Surrogate-model predictions for possibly hypothetical materials (not simulated directly)

## amorphous Si₀.₄₃₂C₀.₅₆₈:H (19 at.% H, mass density 2.341 g cm⁻³)
ML-r2SCAN+rVV10 results
remark: a learned potential made the glass
per-atom formation energy: 0.15 eV atom⁻¹

## amorphous Ni71H20W9 at 1.685 g/cm³
ML-r2SCAN+rVV10 results
remark: a learned potential made the glass
per-atom formation energy: 0.19 eV atom⁻¹

## amorphous Ti47Bi29Ta24 oxide
ML-r2SCAN+rVV10 results
remark: a learned potential made the glass
per-atom formation energy: -2.76 eV atom⁻¹

## amorphous Si₁₇.₆Mg₇.₆B₅.₈Nb₅O₆₄
ML-r2SCAN+rVV10 results
remark: a learned potential made the glass
per-atom formation energy: -2.87 eV atom⁻¹

## amorphous Zr₂₆.₇Sr₅B₃.₉O₆₄.₃
ML-r2SCAN+rVV10 results
remark: a learned potential made the glass
per-atom formation energy: -3.53 eV atom⁻¹

## amorphous Si₂₈.₃Al₁₅.₉O₆.₇N₄₉.₁
ML-r2SCAN+rVV10 results
remark: a learned potential made the glass
per-atom formation energy: -1.38 eV atom⁻¹

## amorphous Si₂₁Mg₁₅.₁Y₂.₇O₆₁.₂
ML-r2SCAN+rVV10 results
remark: a learned potential made the glass
per-atom formation energy: -3.06 eV atom⁻¹

## amorphous Ag40In24Nb36
ML-r2SCAN+rVV10 results
remark: a learned potential made the glass
per-atom formation energy: 0.18 eV atom⁻¹

## amorphous (Al₀.₄₅Ga₀.₄₄Y₀.₁₁)₂O₃
ML-r2SCAN+rVV10 results
remark: a learned potential made the glass
per-atom formation energy: -2.75 eV atom⁻¹

## amorphous Cu37La33Al30 oxide
ML-r2SCAN+rVV10 results
remark: a learned potential made the glass
per-atom formation energy: -2.82 eV atom⁻¹

## amorphous titanium-tellurium-selenium (12 at.% Ti, 48 at.% Te and 40 at.% Se)
ML-r2SCAN+rVV10 results
remark: a learned potential made the glass
per-atom formation energy: -0.17 eV atom⁻¹

## amorphous iron-chromium-boron (86 at.% Fe, 2 at.% Cr and 12 at.% B)
ML-DFT (r2SCAN) results
remark: a learned potential made the glass
per-atom formation energy: 0.10 eV atom⁻¹

## amorphous copper-hydrogen (53 at.% Cu and 47 at.% H, mass density 1.643 g cm⁻³)
ML-r2SCAN+rVV10 results
remark: a learned potential made the glass
per-atom formation energy: 0.20 eV atom⁻¹

## amorphous calcium-tungsten-nickel-niobium (61 at.% Ca, 24 at.% W, 8 at.% Ni and 7 at.% Nb)
ML-DFT (r2SCAN) results
remark: a learned potential made the glass
per-atom formation energy: 0.27 eV atom⁻¹

## amorphous germanium-tellurium-selenium-sulfur (21 at.% Ge, 14 at.% Te, 19 at.% Se and 46 at.% S)
ML-r2SCAN+rVV10 results
remark: a learned potential made the glass
per-atom formation energy: -0.14 eV atom⁻¹

## amorphous Hf₂₉.₆Lu₃.₁La₁.₄O₆₅.₉
ML-r2SCAN+rVV10 results
remark: a learned potential made the glass
per-atom formation energy: -3.75 eV atom⁻¹

## amorphous astatine-silicon (32 at.% At and 68 at.% Si, mass density 1.587 g cm⁻³)
ML-r2SCAN+rVV10 results
remark: a learned potential made the glass
per-atom formation energy: 0.26 eV atom⁻¹

## amorphous Hf₁₆.₃Zr₁₃.₁Ba₁₀.₃O₄₂.₈N₁₇.₅
ML-r2SCAN+rVV10 results
remark: a learned potential made the glass
per-atom formation energy: -2.97 eV atom⁻¹

## amorphous lanthanum-carbon-nitrogen-hydrogen (54 at.% La, 7 at.% C, 33 at.% N and 6 at.% H, mass density 2.353 g cm⁻³)
ML-r2SCAN+rVV10 results
remark: a learned potential made the glass
per-atom formation energy: -1.03 eV atom⁻¹

## amorphous Ti₁₈.₉Si₈.₄Zr₄.₄Y₂O₆₆.₃
ML-r2SCAN+rVV10 results
remark: a learned potential made the glass
per-atom formation energy: -3.28 eV atom⁻¹

## amorphous Sc55La45 oxynitride with 12% N
ML-r2SCAN+rVV10 results
remark: a learned potential made the glass
per-atom formation energy: -3.47 eV atom⁻¹

## amorphous Ge13Sb13Te69Se5
ML-r2SCAN+rVV10 results
remark: a learned potential made the glass
per-atom formation energy: 0.04 eV atom⁻¹

## amorphous B54H21Si25 at 1.544 g/cm³
ML-r2SCAN+rVV10 results
remark: a learned potential made the glass
per-atom formation energy: 0.20 eV atom⁻¹

## amorphous Zr55Ta26Si19 oxide
ML-r2SCAN+rVV10 results
remark: a learned potential made the glass
per-atom formation energy: -3.33 eV atom⁻¹